Formula & Space group & Theory & Result \\
\hline
TaIr$_2$O$_6$(100) surface & P4$_2$/mnm, tetragonal & an ML model of the study of adsorption in HSE06+D4 (starting from r2SCAN's structures) & H$_2$O adsorption energy (HSE06+D4) -1.66 eV \\
CoSi$_4$(20$\bar{2}$1) surface & P$\bar{3}$m1, trigonal & ML-RPBE & RPBE E$_{ad}$(CO) -0.82 eV \\